Surrogate-model predictions

When TiAl3(001) (I4/mmm) grown on NbP(001) (I41md) is calculated with ML-r²SCAN+rVV10, the W_sep is 4.1 J/m2. We ran ML-r²SCAN+rVV10 on Rh(110) (Fm-3m) grown on Ti5Si3(10-11) (P63/mcm) and found that its W_sep is 5.8 J/m2. When P213 FeSi(110) on P3121 Te(10-10) is calculated with ML-r²SCAN+rVV10, the W_sep is 1.6 J/m2. We ran ML-r²SCAN+rVV10 on the CuAu(101)/diamond-type C(111) interface (remark: this method failed its lab check) and found that its W_sep is 1.2 J/m2. When Pm-3m TiRu(110) on P21/c SrBiO3(010) is calculated with ML-r²SCAN+rVV10 (remark: this method failed a lab check: work of separation), the W_sep is 4.3 J/m2. When NbIr(110) (P4/mmm) grown on BeTe(110) (F-43m) is calculated with ML-r²SCAN+rVV10 (remark: this method failed a lab check: work of separation), the W_sep is 2 J/m2. When TmMg(110) (Pm-3m) grown on Nb5Si3(100) (I4/mcm) is calculated with ML-r²SCAN+rVV10, the W_sep is 2.9 J/m2. When LaPb3(111) (Pm-3m) grown on PrH2(111) (Fm-3m) is calculated with ML-r²SCAN+rVV10, the W_sep is 1.1 J/m2. When Fm-3m Pd(111) on Cmcm HfSi2(010) is calculated with ML-r²SCAN+rVV10, the W_sep is 4.7 J/m2. When TiRu(110) (Pm-3m) grown on LuRh2(110) (Fd-3m) is calculated with ML-r²SCAN+rVV10, the W_sep is 4.7 J/m2.